Task: estimate the ML-HSE06 result for In_Sn in orthorhombic S1 Sn1 in Pnma, orthorhombic (remark: further charges may be stable).
Answer: transition level above valence band (+1/0) 0.24 eV

Q: What does ML-r²SCAN give for the (Ge_Rh + Rh_Ge) defect complex in tetragonal Ge2 Rh2 Sr1 in I4/mmm, tetragonal (charge: 0)?
A: The energy to exchange two nearby atoms is 3.68 eV.

Q: What does ML-r²SCAN give for triclinic Mo1 Nb3 O3 V2 in P-1, triclinic?
A: The formation energy is -1.46 eV/atom.

Task: estimate the ML-r²SCAN result for tetragonal Ag3 Y2 in I4/mmm, tetragonal.
Answer: bulk modulus 75 GPa

Q: What does ML-r2SCAN on a learned potential's paths give for Ta vacancy (V_Ta) diffusion in cubic Al4 Ta11 in Fm-3m, cubic (path: the easiest)?
A: The migration barrier is 1.03 eV.

Q: What does ML-r2SCAN on a learned potential's paths give for diffusion of interstitial Ag in orthorhombic Ag2 S3 Ti1 in Cmc21, orthorhombic (ion charge: 1, path: the easiest)?
A: The migration barrier is 0.08 eV.

Q: What does ML-PBEsol give for trigonal Cu1 La2 Li1 Pd12 S16 in P31m, trigonal?
A: The bulk modulus is 109 GPa.

Q: What does ML-r2SCAN on a learned potential's paths give for S migration by the vacancy mechanism in Pu6As10Rh9S6O4 in R-3m (path: the easiest)?
A: The migration barrier is 2.09 eV.

Task: estimate the ML-r²SCAN result for MgN2O4 in Pnnm.
Answer: shear modulus 25.8 GPa

Task: estimate the ML-r²SCAN result for the hexagonal Mg1 Ta5 Zr6 (0001) surface in P63/mmc, hexagonal.
Answer: surface energy 1.78 J/m2

Q: What does ML-r²SCAN give for monoclinic Ag2 In1 Sc8 in C2/m, monoclinic?
A: The resistivity at 300 K is 125 μΩ cm.

Q: What does ML-r²SCAN give for hexagonal Ge1 O2 Sc4 Sn1 in P-6m2, hexagonal?
A: The shear modulus is 59 GPa.